Machine-learning estimates, not calculations

When tetragonal TaRu(110) grown on trigonal Mg$_{4}$Ta$_{2}$O$_{9}$(0001) is calculated with ML-estimated r²SCAN+rVV10 (remark: this method failed a lab check: work of separation), the interface separation energy is 1.44 J/m².